Machine-learning estimates for materials that may not exist (not simulated directly):

Task: estimate the ML-r²SCAN+rVV10 result for SrLa4Zn4Bi10 (Cmc21).
Answer: free-carrier plasma frequency 2.9 eV